ML-HSE06 + SOC gives the interface of HgxCd1−xS (x = 0.125) with In0.4375Ga0.5625As0.5Sb0.5 grown on AlAs0.625Sb0.375(001) (remark: this method failed a lab check) a ΔE_v (Hg0.125Cd0.875S relative to In0.4375Ga0.5625As0.5Sb0.5) of -1.78 eV.